Values estimated by a neural network for real and hypothetical materials (not calculations)

ML-r²SCAN+rVV10 gives a-GaSe (atomic ratio Ga:Se = 44:56) (remark: a learned potential made the glass) a density of 4.8 g/cm³.
ML-DFT-r2SCAN gives YZrRe2Os2 [#156] a shear modulus of 64 GPa.
ML-r²SCAN+rVV10 predicts that the Al3Sc(111)/TiAl-terminated Ti3AlC(001) interface (remark: this method failed a lab check) has a work of separation of 2.5 J/m².
ML-r²SCAN with HSE06 band edges predicts that IrTe2 in contact with F-terminated diamond(100) (remark: this method failed a lab check) has an electron barrier of 1.7 eV.
ML-DFT-r2SCAN predicts that MgPdSi4 [#11] has a plasma frequency of 3.7 eV.
ML-DFT-r2SCAN gives the (01-18) surface of CsScSe2 [R-3m] a surface energy of 0.3 J/m2.
ML-r²SCAN+rVV10 predicts that Lu2O3(100) on an Al6Ge5(11-20) substrate (remark: this method failed a lab check) has a work of separation of 2.0 J/m².
ML-DD-r²SCANH with spin-orbit coupling predicts that CaGe3O4 [#164] has an estimated band gap of 3.2 eV.